Estimated by a model fitted to DFT

CaMoO4(001) [I41/a] deposited on Ca2Ta2O7(100) [Fd-3m]
functional: ML-estimated r²SCAN+rVV10
work of interfacial separation: 1 J m⁻²

Ni3Se2(10-11) [R32] deposited on VB(111) [Cmcm]
functional: ML-estimated r²SCAN+rVV10
work of interfacial separation: 2.4 J m⁻²

Pt(100) [Fm-3m] deposited on SrTiN2(001) [P4/nmm]
functional: ML-estimated r²SCAN+rVV10
remark: this method failed a lab check: work of separation
work of interfacial separation: 2.2 J m⁻²

B-terminated MgB2(0001) covered by Pd(001)
functional: ML-estimated r²SCAN+rVV10
remark: this method has passed no lab check, and failed one on pairs that react
work of separation (WoS): 4.4 J m⁻²

Ti5Si3(10-11) [P63/mcm] deposited on V2GaC(0001) [P63/mmc]
functional: ML-estimated r²SCAN+rVV10
work of interfacial separation: 4.4 J m⁻²

Si-terminated Ti3SiC2(0001) covered by Hf(0001)
functional: ML-estimated r²SCAN+rVV10
remark: this method has passed no lab check, and failed one on pairs that react
work of separation (WoS): 4.4 J m⁻²

Au(110) [Fm-3m] deposited on PbTiO3(110) [Pm-3m]
functional: ML-estimated r²SCAN+rVV10
remark: this method failed a lab check: work of separation
work of interfacial separation: 0.8 J m⁻²

RbI(100) [Fm-3m] deposited on SrCu2O2(100) [I41/amd]
functional: ML-estimated r²SCAN+rVV10
work of interfacial separation: 0.5 J m⁻²

TaAs2(10-1) [C2/m] deposited on WSe2(0001) [P63/mmc]
functional: ML-estimated r²SCAN+rVV10
remark: this method failed a lab check: work of separation
work of interfacial separation: 0.3 J m⁻²

Pm-3m RbAu(110) on I-42d AgGaSe2(110)
functional: ML-estimated r²SCAN+rVV10
work of interfacial separation: 0.8 J m⁻²

KCl(100) [Fm-3m] deposited on Sr3Ti2O7(001) [I4/mmm]
functional: ML-estimated r²SCAN+rVV10
work of interfacial separation: 0.4 J m⁻²

VIr3(110) [Pm-3m] deposited on ZrGe(001) [Pnma]
functional: ML-estimated r²SCAN+rVV10
work of interfacial separation: 4.1 J m⁻²

P63/mmc Be(10-11) on I4/mcm Hf2Ge(112)
functional: ML-estimated r²SCAN+rVV10
work of interfacial separation: 2.9 J m⁻²

P42/mnm V8N(110) on P63/mmc AgCoO2(10-10)
functional: ML-estimated r²SCAN+rVV10
remark: this method failed a lab check: work of separation
work of interfacial separation: 4.1 J m⁻²

Ni3C(10-14) [R-3c] deposited on Ag(100) [Fm-3m]
functional: ML-estimated r²SCAN+rVV10
work of interfacial separation: 2.7 J m⁻²

P63/mmc TiSe(10-10) on I-42d CdGeAs2(110)
functional: ML-estimated r²SCAN+rVV10
remark: this method failed a lab check: work of separation
work of interfacial separation: 0.8 J m⁻²

HoRh(111) [Pm-3m] deposited on Pd(111) [Fm-3m]
functional: ML-estimated r²SCAN+rVV10
work of interfacial separation: 3.8 J m⁻²

TaAs(001) [I41md] deposited on TiSi2(010) [Cmcm]
functional: ML-estimated r²SCAN+rVV10
work of interfacial separation: 4.2 J m⁻²

Pnma Ru4Si3(001) on P63mc CdS(10-10)
functional: ML-estimated r²SCAN+rVV10
remark: this method failed a lab check: work of separation
work of interfacial separation: 1.3 J m⁻²

HfSi(110) [Pnma] deposited on NaF(100) [Fm-3m]
functional: ML-estimated r²SCAN+rVV10
remark: this method failed a lab check: work of separation
work of interfacial separation: 0.7 J m⁻²

PrH2(110) [Fm-3m] deposited on BaZrN2(001) [P4/nmm]
functional: ML-estimated r²SCAN+rVV10
remark: this method failed a lab check: work of separation
work of interfacial separation: 0.8 J m⁻²

Al-terminated AlB2(0001) covered by Sn(100)
functional: ML-estimated r²SCAN+rVV10
remark: this method has passed no lab check, and failed one on pairs that react
work of separation (WoS): 1.2 J m⁻²

KErTe2(10-14) [R-3m] deposited on BeO2H2(001) [P212121]
functional: ML-estimated r²SCAN+rVV10
work of interfacial separation: 0.8 J m⁻²

P63/mmc Be(0001) on F-43m ErNiSb(110)
functional: ML-estimated r²SCAN+rVV10
remark: this method failed a lab check: work of separation
work of interfacial separation: 2.2 J m⁻²

P21/c MoO2(010) on Pm-3m MgPd(110)
functional: ML-estimated r²SCAN+rVV10
work of interfacial separation: 1.7 J m⁻²

WSi2(110) [I4/mmm] deposited on CuAu(110) [P4/mmm]
functional: ML-estimated r²SCAN+rVV10
work of interfacial separation: 3.1 J m⁻²

MoO2(100) covered by Hf(0001)
functional: ML-estimated r²SCAN+rVV10
remark: this method has passed no lab check, and failed one on pairs that react
work of separation (WoS): 3.8 J m⁻²

Ba3As2O8(0001) [R-3m] deposited on AuBr(001) [P42/ncm]
functional: ML-estimated r²SCAN+rVV10
work of interfacial separation: 0.2 J m⁻²

TiPtGe(100) [F-43m] deposited on PtGeSe(010) [Pca21]
functional: ML-estimated r²SCAN+rVV10
work of interfacial separation: 2.1 J m⁻²

W(111) [Im-3m] deposited on ErAs(100) [Fm-3m]
functional: ML-estimated r²SCAN+rVV10
work of interfacial separation: 2.5 J m⁻²

Rh(111) on Y2O3(110) (bixbyite structure)
functional: ML-estimated r²SCAN+rVV10
remark: this method failed a lab check: a work of adhesion's change between two substrates
work of separation (WoS): 2 J m⁻²

P21/m Ir4Si5(001) on P63/mmc Nb2AlC(0001)
functional: ML-estimated r²SCAN+rVV10
work of interfacial separation: 4.5 J m⁻²